Provenance: each value below was estimated by a machine-learned model emulating the named method, and none was calculated or measured. Some random noise has been added.

Estimated binding energy (drop in energy from two distant neutral defects to one neutral pair) for Si (Fd-3m) with Na occupying one Si site sitting right next to the Br-on-Si substitution (estimated HSE06): 3.6 eV.
The short answer is that the estimated HSE06 pairing energy (isolated neutral defects minus neutral pair, positive if bound) for Ca on the Si sublattice and one Ca atom in place of a host Si atom on neighbouring sites in α-quartz SiO2 is 3.1 eV.
For a system consisting of interstitial Cl at the boundary between SiGe(001) and a film of amorphous Hf0.9Si0.1O1.45N0.36 (remark: an idealized interface; a learned potential made the glass), the estimated r2SCAN best-site segregation energy (interface minus semiconductor interior) is -4.5 eV.
Using estimated HSE06, we find that the full dissociation energy (cost of separating the cluster into a vacancy and individual dopants, all neutral) for the vacancy-centred SnC2V cluster in germanium is 0.9 eV.
Entry for the vacancy-dopant cluster SeZn3V in Si: estimated HSE06 total binding energy (fully separated minus clustered, neutral charge states throughout) = 7.9 eV.
Density functional theory with estimated r2SCAN puts the dopant segregation energy (positive if the dopant prefers the semiconductor interior to every interface site) for the Pb (fcc)/Si(001) heterointerface hosting an extra Al atom between lattice sites (remark: an idealized interface) at -2.6 eV.
